Crystal	Symmetry	Method	Phonon-limited resistivity at 300 K [μΩ cm]
CrOs3C8	P63/mmc	ML-DFT (r2SCAN)	12.0